Rough figures, taken from calculations and perturbed at random.

Modelling MoS2/WSi2N4 bilayer (remark: this method failed a lab check: barrier for holes) with approximate r2SCAN+rVV10 with HSE06 band edges, one finds that the valence-band edge of WSi2N4 above that of MoS2 is 0.6 eV.
For reference, the approximate r2SCAN+rVV10 with HSE06 band edges valence-band edge of In2Se3-tet above that of BiBrTe for BiBrTe/In2Se3-tet bilayer (remark: this method failed a lab check: barrier for holes) is about 0.68 eV.
For reference, the approximate r2SCAN+rVV10 with HSE06 band edges valence-band edge of HfSSe above that of PtSTe for PtSTe/HfSSe bilayer (remark: this method failed a lab check: barrier for holes) is about -0.87 eV.
Estimated valence-band edge of SnS above that of YOI for YOI/SnS bilayer (remark: this method failed a lab check: barrier for holes) (approximate r2SCAN+rVV10 with HSE06 band edges): 2.0 eV.
Here the valence-band edge of PdS2 above that of GeS for GeS on PdS2 (remark: this method failed a lab check: barrier for holes) is given by approximate r2SCAN+rVV10 with HSE06 band edges as about -0.1 eV.
For reference, the approximate r2SCAN+rVV10 with HSE06 band edges valence-band edge of WSe2 above that of Mo0.25W0.75S2 for Mo0.25W0.75S2/WSe2 bilayer (remark: this method failed a lab check: barrier for holes) is about 0.50 eV.
According to approximate r2SCAN+rVV10 with HSE06 band edges, the valence-band edge of In2Se3-oct above that of PbFI for PbFI/In2Se3-oct bilayer (remark: this method failed a lab check: barrier for holes) equals about 0.47 eV.
Approximate r2SCAN+rVV10 with HSE06 band edges puts the valence-band edge of WS2 above that of InSe for InSe on WS2 (remark: this method failed a lab check: barrier for holes) at about -0.02 eV.
Method: approximate r2SCAN+rVV10 with HSE06 band edges; property: valence-band edge of WSi2N4 above that of SnS; structure: SnS on WSi2N4 (remark: this method failed a lab check: barrier for holes); value: about -0.50 eV.
The valence-band edge of WSe2 above that of BN for BN/WSe2 bilayer (remark: this method failed a lab check: barrier for holes), according to approximate r2SCAN+rVV10 with HSE06 band edges, is about 1.69 eV.
The approximate r2SCAN+rVV10 with HSE06 band edges number for the valence-band edge of HfNI above that of BiOI of BiOI/HfNI bilayer (remark: unreliable, as it has next to no gap; this method failed a lab check: barrier for holes) is 1.58 eV.
